Estimates, from a fitted model

Columns: ML-estimated bulk modulus [GPa]; ML-estimated nanoindentation hardness [HV]; ML-estimated highest optical mode frequency [wavenumbers]
CaNiGe3 (I4mm): 81 430 260
SnHf$_5$C$_4$: 199 703 660
SrNa$_2$O$_2$: 66 250 370
Rb2MgH4: 17.8 170 1200
Hf$_4$P$_3$: 158 1000 370
CrRbTe$_2$: 34.8 180 220
SnLi$_4$O$_4$: 81 470 700
Li$_4$Si$_{24}$: 87 800 510
MoO: 228 1100 430
FeSBr: 21.6 210 430
C$_2$B$_3$: 222 2900 1400
Co$_3$Y$_2$Tb$_2$Si$_{17}$: 116 900 430
Pt$_2$InCa: 112 420 210
Cr$_4$ScAgO$_8$: 191 1300 710
Ti$_2$Ho$_2$S$_7$: 83 340 390
Ga$_3$Ce$_7$: 36.7 160 180
Ta$_{0.2}$Nb$_{1.8}$Cr$_2$O$_{11}$: 35.1 450 1000
Br$_{29}$Co$_3$Te$_3$Ti$_2$: 10.8 100 320
ScClO: 42.5 400 600
SiCd2H2S5: 34.4 200 1600
LiSmO2: 106 569 560
W$_3$Ni$_3$Ba$_7$I$_2$O$_{24}$: 107 654 850
Ti$_3$Si$_{0.63}$Ge$_{0.37}$C$_2$: 174 360 680
HfCo3: 179 470 240
NaDySbO4F: 108 548 780
Ag$_4$NaTe$_4$: 34.4 72 190
TmGdO$_3$: 151 722 620
Mg$_{0.15}$Mn$_{0.85}$Cr$_2$O$_4$ (No. 227): 199 1200 680
InScS$_3$ (No. 36): 43.4 260 380
CePt2 (P6/mmm): 149 460 200
Ca$_2$GeH$_2$O$_5$ (No. 44): 61 430 2400
chromium selenide bromide (CrSeBr): 19.3 210 290